Formula, Space group, Case, Theory, Remark, Result
Ni5HgSe, P4/mmm, "Ni and Hg on each other's sites, charge: 0", ML-DFT (r2SCAN), -, defect formation energy E_form of a closely spaced antisite pair 0.88 eV
Ag6Ca2Ru3, "R-3c, no. 167", -, ML-DFT (r2SCAN), -, plasma energy 3.27 eV
glassy Si27.8Zr10.8O30.1N31.3, -, -, ML-DFT (r2SCAN), a learned potential made the glass, ε(0) 11.0
ZnCdS (Zn content 37.5%)/Al0.5625Ga0.4375As0.6875P0.3125 heterostructure on a (001) InP substrate, -, -, ML-HSE06 + SOC, this method failed a lab check, valence band offset Ev(Zn0.375Cd0.625S) − Ev(Al0.5625Ga0.4375As0.6875P0.3125) -1.13 eV
In0.4375Ga0.5625As0.5625P0.4375/InAlAs (In content 37.5%) heterostructure on a (001) Ge0.96875Sn0.03125 substrate, -, -, ML-HSE06 + SOC, this method failed a lab check, valence band offset Ev(In0.4375Ga0.5625As0.5625P0.4375) − Ev(In0.375Al0.625As) 0.09 eV
(11-1) Ga2MgO16Se4 surface, "C2/c, no. 15", from the bulk band edges, ML-DFT (r2SCAN), -, E_vac − E_VBM 9.19 eV
Cl2La2O7Sb2, "C2/m, no. 12", "Cl/La site exchange, charge: 0", ML-DFT (r2SCAN), -, defect formation energy E_form of a closely spaced antisite pair 7.24 eV
Cs6MgNd2STe6, "P-3m1, no. 164", -, ML-DFT (r2SCAN), -, shear modulus 11.3 GPa
LiCaYS3, C2/m, (010) surface, ML-DFT (r2SCAN), -, E_vac − E_VBM 5.26 eV
Y2IrGa3, P63/mmc, "Ir migration by the vacancy mechanism, path: the easiest", ML-r2SCAN on a learned potential's paths, -, migration energy 2.67 eV
(100) Gd2RuSi3 surface, "P42/mbc, no. 135", -, ML-DFT (r2SCAN), -, surface energy 1.53 J/m^2
glassy Hf36.7O43N20.3, -, -, ML-r2SCAN+rVV10, a learned potential made the glass, modulus of elasticity 164 GPa
glassy In-Zn-Sn-Ga-O (cation ratio In:Zn:Sn:Ga = 43:34:17:6), -, -, ML-r2SCAN+rVV10, a learned potential made the glass, modulus of elasticity 108 GPa
amorphous B71N25H4 at 2.889 g/cm³, -, -, ML-DFT (r2SCAN), a learned potential made the glass, ε(0) 13.0
Ga4SiC2, P63/mmc, -, ML-DFT (r2SCAN), -, E_form 0.19 eV atom⁻¹
"glassy Te-S-Ge-Si (29 at.% S, 26 at.% Ge and 9 at.% Si, balance Te)", -, -, ML-hybrid DFT (HSE06), a learned potential made the glass, predicted bandgap without tail states 1.72 eV